Surrogate-model predictions

Task: estimate the ML-r2SCAN+rVV10 result for P63/mmc Zr(10-10) on P63/mmc AuSn(10-11).
Answer: work of separation 3.05 J/m²